Task: estimate the ML-r²SCAN result for Y2Zn3In [Fmmm].
Answer: Drude plasma energy ħΩ_p 4.13 eV

Task: estimate the ML-r²SCAN result for La2Pd4InZn3 [P-4m2].
Answer: Drude plasma energy ħΩ_p 4.34 eV

Q: What does ML-r²SCAN give for cubic CuGaSn [#216]?
A: The Drude plasma energy ħΩ_p is 8.07 eV.

Q: What does ML-r²SCAN give for CoNi5Pt2 [C2/m]?
A: The Drude plasma energy ħΩ_p is 5.46 eV.

Q: What does ML-r²SCAN give for ScPt5Al [P4/mmm]?
A: The Drude plasma energy ħΩ_p is 4.90 eV.

Q: What does ML-r²SCAN give for trigonal La₂V₉Cr₁₂In₃Ni₆ [#157]?
A: The Drude plasma energy ħΩ_p is 1.50 eV.

Task: estimate the ML-r²SCAN result for Cu2NbGa2 [Cc].
Answer: Drude plasma energy ħΩ_p 3.60 eV

Q: What does ML-r²SCAN give for tetragonal ZrNi₄Sb₂ [#136]?
A: The Drude plasma energy ħΩ_p is 2.92 eV.

Task: estimate the ML-r²SCAN result for orthorhombic LaAl [#63].
Answer: Drude plasma energy ħΩ_p 2.26 eV

Q: What does ML-r²SCAN give for orthorhombic Sc₆ZnRu₅ [#71]?
A: The Drude plasma energy ħΩ_p is 4.85 eV.

Q: What does ML-r²SCAN give for tetragonal Rh₂YNb [#139]?
A: The Drude plasma energy ħΩ_p is 4.51 eV.

Task: estimate the ML-r²SCAN result for tetragonal Yb₂YSiGeAu [#139].
Answer: Drude plasma energy ħΩ_p 2.01 eV

Task: estimate the ML-r2SCAN+rVV10 result for TiMn2Sn3BiS12 [Imm2].
Answer: Drude plasma energy ħΩ_p 0.90 eV

Task: estimate the ML-r²SCAN result for rhombohedral BaGeBIrOs [#166].
Answer: Drude plasma energy ħΩ_p 2.79 eV

Task: estimate the ML-r²SCAN result for monoclinic LaIrAg₂ [#15].
Answer: Drude plasma energy ħΩ_p 3.09 eV

Task: estimate the ML-r²SCAN result for Ba2Li3La10Ga6Au9 [Amm2].
Answer: plasma energy ħω_p (r2SCAN) 2.10 eV

Q: What does ML-r²SCAN give for rhombohedral Al₉Sn₄Ru₂ [#166]?
A: The Drude plasma energy ħΩ_p is 3.42 eV.

Task: estimate the ML-r²SCAN result for orthorhombic Ba₂PtAl₃ [#69].
Answer: Drude plasma energy ħΩ_p 3.27 eV

Q: What does ML-r²SCAN give for orthorhombic Na₃(NiO₃)₂ [#58]?
A: The Drude plasma energy ħΩ_p is 0.96 eV.

Task: estimate the ML-r²SCAN result for tetragonal YCa₁₁ [#123].
Answer: Drude plasma energy ħΩ_p 2.88 eV

Task: estimate the ML-r²SCAN result for In3Be2 [P4/mbm].
Answer: Drude plasma energy ħΩ_p 7.43 eV

Task: estimate the ML-r²SCAN result for hexagonal CaNi₃Ag₂ [#191].
Answer: Drude plasma energy ħΩ_p 4.00 eV

Q: What does ML-r²SCAN give for orthorhombic La₂InCuGe₄ [#38]?
A: The Drude plasma energy ħΩ_p is 3.25 eV.

Q: What does ML-r²SCAN give for hexagonal Ca₂GaNi₃Sn₄ [#187]?
A: The Drude plasma energy ħΩ_p is 4.49 eV.